Within ML-RPBE, a (001) slab of KY₂Bi₂₀Mn₁₂O₂₄Se₁₀ (Pmm2, No. 25) is found to have a DFT-RPBE OOH adsorption energy of 3.52 eV.

the HfSiS/1L-WSSe (S side down) junction was studied in ML-r2SCAN+rVV10 with HSE06 band edges (remark: this method failed a lab check), where its Ec − EF at the interface equals 0.79 eV.

Cr vacancy diffusion in Cr₃Ge (Pm3̄m, No. 221) (path: the easiest) was studied in ML-r2SCAN on a learned potential's paths, where its migration barrier equals 0.99 eV.

A (101̄) slab of Ho(IO₃)₃ (C2, No. 5) (from the bulk band edges) was studied in ML-HSE06 (remark: 4f levels left out), where its ionization energy equals 8.10 eV.

Within ML-HSE06, Sr₃Al₃Sb₅ (Aem2, No. 39) is found to have a predicted bandgap of 0.89 eV.

Within ML-r2SCAN with HSE06 band edges, the N self-interstitial (Nᵢ) in Sr₈Zn₃Si₂W₂N₁₄ (P2₁/m, No. 11) (remark: further charges may be stable) is found to have a (+1/0) donor level above the valence band of 0.80 eV.

Within ML-r2SCAN+rVV10, Ta₀.₇₁Ga₀.₂₈La₀.₀₁O₂.₂₁ glass (remark: a learned potential made the glass) is found to have a ρ of 6.91 g/cm³.

AgVO3 (P-1) was studied in ML-r2SCAN+U and HSE06, where its total (electronic + ionic) dielectric constant equals 11.8.

GdYH₂Br₄ (P6̄m2, No. 187) was studied in ML-r2SCAN+rVV10, where its effective mass of holes equals 1.70 m0.

A (101̄4) slab of Cd₃(BO₃)₂ (R3̄c, No. 167) was studied in ML-r2SCAN, where its ionization energy equals 5.98 eV.

Within ML-r2SCAN, Na₂Ba₄O₅ (P3̄m1, No. 164) is found to have an electronic dielectric permittivity εel (r2SCAN meta-GGA) of 3.70.

amorphous B44Zn34Si22 oxide was studied in ML-r2SCAN with HSE06's shift (remark: a learned potential made the glass; this method failed a lab check), where its predicted optical gap E_opt from Tauc extrapolation equals 4.90 eV.

Within ML-r2SCAN+rVV10, Al₀.₆₄Zn₀.₂₁Si₀.₁₅O₁.₄₇ glass (remark: a learned potential made the glass) is found to have an energy of formation from the elements of -2.88 eV atom⁻¹.

Rh(111) deposited on V₂C(111) (ζ-Fe2N structure) was studied in ML-r2SCAN+rVV10 (remark: this method failed a lab check), where its work of separation equals 4.56 J/m^2.

Within ML-r2SCAN with HSE06 band edges, the Cu self-interstitial (Cuᵢ) in CaCu₃O₄ (Cm, No. 8) (in the growth environment that most promotes this defect) (remark: further charges may be stable) is found to have a formation energy with the Fermi level at midgap of 1.29 eV.

Sr₃GaN₃ (P2₁/c, No. 14) was studied in ML-r2SCAN, where its G equals 39.4 GPa.